{"formula": "amorphous In33Sn30Fe23Mg14 oxide", "xc": "ML-r²SCAN with HSE06's shift", "remark": "a learned potential made the glass; this method failed a lab check", "refractive index at 633 nm": 2.046}
{"formula": "amorphous Zn58Si25In17 oxide", "xc": "ML-r²SCAN with HSE06's shift", "remark": "a learned potential made the glass; this method failed a lab check", "refractive index at 633 nm": 1.858}
{"formula": "(SiO2)0.55(SrO)0.34(ZrO2)0.06(TiO2)0.05 glass", "xc": "ML-r²SCAN with HSE06's shift", "remark": "a learned potential made the glass; this method failed a lab check", "refractive index at 633 nm": 1.660}
{"formula": "GeO2–SiO2–ZrO2 glass (48 mol% GeO2, 47 mol% SiO2, 5 mol% ZrO2)", "xc": "ML-r²SCAN with HSE06's shift", "remark": "a learned potential made the glass; this method failed a lab check", "refractive index at 633 nm": 1.564}
{"formula": "(Al2O3)0.331(La2O3)0.282(SiO2)0.387 glass", "xc": "ML-r²SCAN with HSE06's shift", "remark": "a learned potential made the glass; this method failed a lab check", "refractive index at 633 nm": 1.777}
{"formula": "Si0.53Ca0.47O1.25N0.19 glass", "xc": "ML-r²SCAN with HSE06's shift", "remark": "a learned potential made the glass; this method failed a lab check", "refractive index at 633 nm": 1.699}
{"formula": "amorphous La44Hf38Mo18 oxide", "xc": "ML-r²SCAN with HSE06's shift", "remark": "a learned potential made the glass; this method failed a lab check", "refractive index at 633 nm": 2.061}
{"formula": "(Al2O3)0.481(SrO)0.267(HfO2)0.252 glass", "xc": "ML-r²SCAN with HSE06's shift", "remark": "a learned potential made the glass; this method failed a lab check", "refractive index at 633 nm": 1.749}
{"formula": "amorphous Si89Lu11 oxide", "xc": "ML-r²SCAN with HSE06's shift", "remark": "a learned potential made the glass; this method failed a lab check", "refractive index at 633 nm": 1.520}
{"formula": "(In2O3)0.299(SnO2)0.429(GeO2)0.273 glass", "xc": "ML-r²SCAN with HSE06's shift", "remark": "a learned potential made the glass; this method failed a lab check", "refractive index at 633 nm": 2.034}
{"formula": "amorphous B78Ca22 oxide", "xc": "ML-r²SCAN with HSE06's shift", "remark": "a learned potential made the glass; this method failed a lab check", "refractive index at 633 nm": 1.584}
{"formula": "amorphous Ti89Fe11 oxide", "xc": "ML-r²SCAN with HSE06's shift", "remark": "a learned potential made the glass; this method failed a lab check", "refractive index at 633 nm": 2.418}